Estimated by a model fitted to DFT

Formula & Theory & Remark & Result \\
\hline
P63/mmc Ru(10-10) on Pm-3m HfRu(110) & ML-predicted r2SCAN+rVV10 & - & ideal work of separation (W_sep) 5.3 J/m^2 \\
orthorhombic FeAl₃Si₂(001) on top of cubic LiBr(100) & ML-predicted r2SCAN+rVV10 & this method failed a lab check: work of separation & ideal work of separation (W_sep) 0.4 J/m^2 \\
P42/mnm CrO2(100) on Fm-3m TaN(100) & ML-predicted r2SCAN+rVV10 & - & ideal work of separation (W_sep) 2.8 J/m^2 \\
hexagonal BaAg₅(0001) on top of cubic YbHg(111) & ML-predicted r2SCAN+rVV10 & - & ideal work of separation (W_sep) 1.7 J/m^2 \\
Sr(111) on a CeO₂(111) substrate & ML-predicted r2SCAN+rVV10 & this method failed a lab check: a work of adhesion's change between two substrates & separation work 1.9 J/m^2 \\
hexagonal Hf₂S(0001) on top of orthorhombic CrB(111) & ML-predicted r2SCAN+rVV10 & - & ideal work of separation (W_sep) 4.6 J/m^2 \\
tetragonal Ta₂Si(101) on top of rhombohedral RbTmO₂(101̄4) & ML-predicted r2SCAN+rVV10 & this method failed a lab check: work of separation & ideal work of separation (W_sep) 1.4 J/m^2 \\
cubic CdTe(110) on top of B3 BeTe(110) & ML-predicted r2SCAN+rVV10 & - & ideal work of separation (W_sep) 0.2 J/m^2 \\
tetragonal Ti₅Si₄(001) on top of cubic Rb₂PtCl₆(110) & ML-predicted r2SCAN+rVV10 & this method failed a lab check: work of separation & ideal work of separation (W_sep) 1.6 J/m^2 \\
tetragonal VNi₃(101) on top of tetragonal Ta₂Si(101) & ML-predicted r2SCAN+rVV10 & - & ideal work of separation (W_sep) 5.1 J/m^2 \\
cubic CsH(110) on top of cubic BaS(100) & ML-predicted r2SCAN+rVV10 & - & ideal work of separation (W_sep) 0.5 J/m^2 \\
Cu(001) on IrO2(100) (rutile structure) & ML-predicted r2SCAN+rVV10 & this method has passed no lab check, and failed one on pairs that react & separation work 2.6 J/m^2 \\
hexagonal C(0001) on top of cubic LiZn(100) & ML-predicted r2SCAN+rVV10 & - & ideal work of separation (W_sep) 0.6 J/m^2 \\
Pm-3m Sr3SnO(100) on Fm-3m YB12(100) & ML-predicted r2SCAN+rVV10 & - & ideal work of separation (W_sep) 2.2 J/m^2 \\
hexagonal NbSe₂(0001) on top of cubic Co₂MnSi(111) & ML-predicted r2SCAN+rVV10 & - & ideal work of separation (W_sep) 2.1 J/m^2 \\
hexagonal TiB₂(0001) on top of hexagonal CaAgP(101̄0) & ML-predicted r2SCAN+rVV10 & this method failed a lab check: work of separation & ideal work of separation (W_sep) 3.6 J/m^2 \\